{"compound": "Ta9Ir8AuIn2Sn7", "space_group": "I-4m2", "method": "ML-r2SCAN meta-GGA", "electronic part of the relative permittivity at the r²SCAN level": 17.6}